Surrogate-model predictions

| crystal | functional | remark | result |
|---|---|---|---|
| rhombohedral MgAl2Se4(0001) with an orthorhombic ScGe(111) overlayer | ML-predicted r2SCAN+rVV10 | this method failed a lab check: work of separation | work of interfacial separation 0.4 J m⁻² |
| Re(0001) deposited on Ti-terminated TiB2(0001) | ML-predicted r2SCAN+rVV10 | this method has passed no lab check, and failed one on pairs that react | work of separation (WoS) 5.6 J m⁻² |
| hexagonal Nb3S4(10-10) with a cubic SmRh(110) overlayer | ML-predicted r2SCAN+rVV10 | - | work of interfacial separation 2.2 J m⁻² |
| cubic Co2MnSn(111) with a tetragonal CuAl2(110) overlayer | ML-predicted r2SCAN+rVV10 | - | work of interfacial separation 4 J m⁻² |
| cubic RbI(100) with a cubic CdS(100) overlayer | ML-predicted r2SCAN+rVV10 | - | work of interfacial separation 0.3 J m⁻² |
| Fm-3m TiN(100) on F-43m TiPtGe(100) | ML-predicted r2SCAN+rVV10 | this method failed a lab check: work of separation | work of interfacial separation 1.7 J m⁻² |
| trigonal CaCd2As2(0001) with an orthorhombic WP2(021) overlayer | ML-predicted r2SCAN+rVV10 | this method failed a lab check: work of separation | work of interfacial separation 0.9 J m⁻² |
| rhombohedral Bi2GeTe4(0001) with a cubic YbIn(110) overlayer | ML-predicted r2SCAN+rVV10 | this method failed a lab check: work of separation | work of interfacial separation 1 J m⁻² |
| Pm-3m ScPt(111) on Fm-3m Al(110) | ML-predicted r2SCAN+rVV10 | - | work of interfacial separation 3.4 J m⁻² |
| cubic YNi2(111) with a hexagonal LiPd(0001) overlayer | ML-predicted r2SCAN+rVV10 | - | work of interfacial separation 3.2 J m⁻² |
| Pnnm CrB4(101) on P4/nmm TmOI(001) | ML-predicted r2SCAN+rVV10 | this method failed a lab check: work of separation | work of interfacial separation 0.6 J m⁻² |
| hexagonal Ru(10-11) with a hexagonal Os(0001) overlayer | ML-predicted r2SCAN+rVV10 | - | work of interfacial separation 6.4 J m⁻² |
| tetragonal CuGaS2(110) with a cubic Cu3TaS4(110) overlayer | ML-predicted r2SCAN+rVV10 | - | work of interfacial separation 0.8 J m⁻² |
| cubic ZnS(111)A with a cubic SrHg(100) overlayer | ML-predicted r2SCAN+rVV10 | this method failed a lab check: work of separation | work of interfacial separation 1.5 J m⁻² |
| tetragonal In(110) with a hexagonal Tm(10-11) overlayer | ML-predicted r2SCAN+rVV10 | - | work of interfacial separation 2.4 J m⁻² |
| I4/mcm CuAl2(211) on P63/mmc Re(0001) | ML-predicted r2SCAN+rVV10 | - | work of interfacial separation 4.2 J m⁻² |
| cubic VIr3(100) with a hexagonal ZrNi3(10-11) overlayer | ML-predicted r2SCAN+rVV10 | - | work of interfacial separation 5.9 J m⁻² |
| cubic ScPd3(100) with a hexagonal Ru2B3(10-12) overlayer | ML-predicted r2SCAN+rVV10 | - | work of interfacial separation 4.1 J m⁻² |
| Nb(110) deposited on N-terminated Ta2N(11−21) | ML-predicted r2SCAN+rVV10 | this method has passed no lab check, and failed one on pairs that react | work of separation (WoS) 3.8 J m⁻² |
| cubic NdPt2(110) with a hexagonal NbSi2(10-10) overlayer | ML-predicted r2SCAN+rVV10 | - | work of interfacial separation 3.7 J m⁻² |
| cubic ThO2(110) with a monoclinic GdTaO4(001) overlayer | ML-predicted r2SCAN+rVV10 | - | work of interfacial separation 1.3 J m⁻² |
| Pm-3m ZrIr3(100) on Cmcm BaPd(111) | ML-predicted r2SCAN+rVV10 | - | work of interfacial separation 2.9 J m⁻² |
| orthorhombic PrScO3(101) with a tetragonal NbAs(001) overlayer | ML-predicted r2SCAN+rVV10 | this method failed a lab check: work of separation | work of interfacial separation 1.9 J m⁻² |
| Fd-3m YNi2(110) on R-3m RbLuSe2(0001) | ML-predicted r2SCAN+rVV10 | this method failed a lab check: work of separation | work of interfacial separation 0.3 J m⁻² |
| hexagonal Zr5Si3(10-10) with an orthorhombic SrNbO3(101) overlayer | ML-predicted r2SCAN+rVV10 | - | work of interfacial separation 3 J m⁻² |
| Fm-3m Pt(100) on P-6m2 ZrTe(11-20) | ML-predicted r2SCAN+rVV10 | - | work of interfacial separation 3.5 J m⁻² |
| cubic HoN(100) with a cubic InSb(110) overlayer | ML-predicted r2SCAN+rVV10 | - | work of interfacial separation 0.5 J m⁻² |
| rhombohedral Ba2BiSbO6(10-11) with a TaN(11-20) (P-6m2) overlayer | ML-predicted r2SCAN+rVV10 | this method failed a lab check: work of separation | work of interfacial separation 2.4 J m⁻² |
| tetragonal PbTiO3(100) with a rhombohedral CdCl2(0001) overlayer | ML-predicted r2SCAN+rVV10 | - | work of interfacial separation 0.3 J m⁻² |
| tetragonal SrHBr(001) with a cubic CoCr2O4(100) overlayer | ML-predicted r2SCAN+rVV10 | - | work of interfacial separation 1 J m⁻² |
| orthorhombic BaGeO3(001) with a cubic Ag(111) overlayer | ML-predicted r2SCAN+rVV10 | this method failed a lab check: work of separation | work of interfacial separation 0.6 J m⁻² |
| orthorhombic RuP2(010) with a tetragonal Ba2OTe(001) overlayer | ML-predicted r2SCAN+rVV10 | - | work of interfacial separation 0.6 J m⁻² |